# Machine-learning estimates (not calculations)

Within ML-DFT (r2SCAN), Ca4Cu9P10Au3 (space group I4122) is found to have an imaginary part of the interband dielectric function at 0.75 eV of 19.9.